Output of a DFT surrogate (not first-principles results)

crystal & symmetry & case & method & remark & defect's formation energy in mid-gap, under the growth that favours it [eV] \\
\hline
ordered Cd$_{0.5}$Zn$_{0.5}$Te & No. 122 & substitutional N on the Te site & an ML model of the study of a defect (r²SCAN+rVV10, against HSE06's band edges, with one trapped carrier's self-interaction removed) & further charges may be stable & 2.13 \\